Machine-learning estimates, not calculations

PrMg2(111) [Fd-3m] on a Zn2SnO4(101) [Imma] [spinel (111)] substrate / ML-estimated r2SCAN+rVV10 (remark: this method failed a lab check: work of separation) / ideal work of separation (W_sep): 2.91 J/m2
Fm-3m Au(110) on Fm-3m MgO(100) / ML-estimated r2SCAN+rVV10 (remark: this method failed a lab check: work of separation) / ideal work of separation (W_sep): 0.81 J/m2
In(110) [I4/mmm] on a Li2PdO2(001) [Immm] substrate / ML-estimated r2SCAN+rVV10 (remark: this method failed a lab check: work of separation) / ideal work of separation (W_sep): 0.48 J/m2
LiGa(111) [Fd-3m] on a Co2Si(101) [Pnma] substrate / ML-estimated r2SCAN+rVV10 / ideal work of separation (W_sep): 2.31 J/m2
LaZn(110) [Pm-3m] on a Pm(0001) [P63/mmc] substrate / ML-estimated r2SCAN+rVV10 / ideal work of separation (W_sep): 2.05 J/m2
Cu3Ge(100) [Pmmn] on an Os(10-11) [P63/mmc] substrate / ML-estimated r2SCAN+rVV10 / ideal work of separation (W_sep): 4.21 J/m2
Na(110) on MoO2(100) (tugarinovite structure) / ML-estimated r2SCAN+rVV10 (remark: this method has passed no lab check, and failed one on pairs that react) / separation work: 1.35 J/m2
I4/mmm NbPd3(112) on I4/mmm Sr4As2O(101) / ML-estimated r2SCAN+rVV10 (remark: this method failed a lab check: work of separation) / ideal work of separation (W_sep): 1.66 J/m2
P6/mmm TaB2(0001) on F-43m InSb(111)A / ML-estimated r2SCAN+rVV10 (remark: this method failed a lab check: work of separation) / ideal work of separation (W_sep): 2.9 J/m2
Li(110) [Im-3m] on a CoPt(100) [P4/mmm] substrate / ML-estimated r2SCAN+rVV10 / ideal work of separation (W_sep): 3.65 J/m2
Pt(110) [Fm-3m] on a Li2S(110) [Fm-3m] substrate / ML-estimated r2SCAN+rVV10 (remark: this method failed a lab check: work of separation) / ideal work of separation (W_sep): 2.06 J/m2
Pm-3m ErMg(110) on P63/mmc Ti3Al(10-10) / ML-estimated r2SCAN+rVV10 / ideal work of separation (W_sep): 2.75 J/m2
Sn(110) [I41/amd] on a PdSi(011) [Pnma] substrate / ML-estimated r2SCAN+rVV10 / ideal work of separation (W_sep): 1.53 J/m2
RuAl(110)/berlinite-structured AlPO4(10−12) / ML-estimated r2SCAN+rVV10 (remark: this method failed a lab check: a work of adhesion's change between two substrates) / separation work: 0.92 J/m2
TiAl(101) [P4/mmm] on a Ni3S2(10-11) [R32] substrate / ML-estimated r2SCAN+rVV10 / ideal work of separation (W_sep): 2.75 J/m2
TiRu(100) [Pm-3m] on a Gd2BiO2(103) [I4/mmm] substrate / ML-estimated r2SCAN+rVV10 / ideal work of separation (W_sep): 2.75 J/m2
Mg2V2O7(001) [P-1] on a Li3Sb(100) [Fm-3m] substrate / ML-estimated r2SCAN+rVV10 / ideal work of separation (W_sep): 1.02 J/m2
ZnGeAs2(101) [I-42d] on a UO3(110) [Pm-3m] substrate / ML-estimated r2SCAN+rVV10 / ideal work of separation (W_sep): 0.79 J/m2
ThNi2(0001) [P6/mmm] on a CaGa4O7(100) [C2/c] substrate / ML-estimated r2SCAN+rVV10 (remark: this method failed a lab check: work of separation) / ideal work of separation (W_sep): 2.6 J/m2
ScB2(10-11) [P6/mmm] on a Ta5N6(0001) [P63/mcm] substrate / ML-estimated r2SCAN+rVV10 / ideal work of separation (W_sep): 3.04 J/m2
F-43m TmNiSb(100) on Pa-3 RuTe2(100) / ML-estimated r2SCAN+rVV10 / ideal work of separation (W_sep): 1.77 J/m2
NiSi2(110) [Fm-3m] on a PrHg(110) [Pm-3m] substrate / ML-estimated r2SCAN+rVV10 / ideal work of separation (W_sep): 2.5 J/m2
I-42m Cu2ZnGeS4(001) on R-3m CdCN2(01-12) / ML-estimated r2SCAN+rVV10 / ideal work of separation (W_sep): 0.58 J/m2
NiGe(101) [Pnma] on a NdNbO4(22-1) [C2/c] substrate / ML-estimated r2SCAN+rVV10 (remark: this method failed a lab check: work of separation) / ideal work of separation (W_sep): 1.23 J/m2
P63/mmc AuSn(0001) on Fd-3m LiGa(110) / ML-estimated r2SCAN+rVV10 / ideal work of separation (W_sep): 2.04 J/m2
BeSe(110) [F-43m] on an AgGaTe2(110) [I-42d] substrate / ML-estimated r2SCAN+rVV10 / ideal work of separation (W_sep): 0.21 J/m2
RuAl(110)/B-terminated aluminium diboride-structured ScB2(11−21) / ML-estimated r2SCAN+rVV10 (remark: this method has passed no lab check, and failed one on pairs that react) / separation work: 4.19 J/m2
Pd5B2(100) [C2/c] on a LaGaO3(110) [Pnma] substrate / ML-estimated r2SCAN+rVV10 (remark: this method failed a lab check: work of separation) / ideal work of separation (W_sep): 1.28 J/m2
Fm-3m Th(111) on Fm-3m Co2FeAl(100) / ML-estimated r2SCAN+rVV10 / ideal work of separation (W_sep): 4.22 J/m2
NbAs(001) [I41md] on a NbP(001) [I41md] substrate / ML-estimated r2SCAN+rVV10 / ideal work of separation (W_sep): 6.45 J/m2
C(110) [Fd-3m] on an As2Se3(010) [P21/c] substrate / ML-estimated r2SCAN+rVV10 / ideal work of separation (W_sep): 1.05 J/m2
F-43m GaAs(110) on R-3c InF3(01-12) / ML-estimated r2SCAN+rVV10 / ideal work of separation (W_sep): 0.84 J/m2